Mg2Cr2O7 (space group No. 2), 300 K; ML-r2SCAN+U; lattice thermal conductivity without isotope scattering 4.0 W/(m K)
Li2CdGeS4 (space group P42/mnm), temperature: 300; ML-r2SCAN; κ_L (avg., isotopically pure, 300 K, r2SCAN-BTE) 4.6 W/(m K)
LiTbInWN4 (space group P21/c), at 300 K; ML-r2SCAN; lattice thermal conductivity without isotope scattering 4.1 W/(m K)
SnMo2O8 (space group C2/m); ML-r2SCAN+rVV10; κ_L (avg., isotopically pure, 300 K, r2SCAN-BTE) 4.5 W/(m K)